Estimates, from a fitted model

ML-estimated thermal conductivity [W m⁻¹ K⁻¹]
Ga0.18Hg0.82Sb0.1Te0.9 is 0.40
Na5Se3 (sodium selenide) is 2.2
Ni0.88Ta0.12CoSb (nickel tantalum cobalt antimonide) is 10
Be0.3Zn2.7N2 (beryllium zinc nitride) is 5.6
PdPbO4 (palladium lead oxide) is 9
CdSn0.15Ge0.85P2 is 6.6
CaAl3F11 (calcium aluminum fluoride) is 4.3
BeAl1.98Cr0.02O4 (beryllium aluminum chromium oxide) is 29
NiGeO3 (C2/c) is 9
Ag2O2Sr is 1.4
TmCo4P12 (Im-3) is 8
FeSc6Ba3Ge3S19 is 1.1
AsRu2 is 5.9
Ho3VO7 (holmium vanadium oxide) (Fm-3m) is 1.4
NbS0.6O1.4 is 3.7
LaLuTe3 (lanthanum lutetium telluride) is 0.9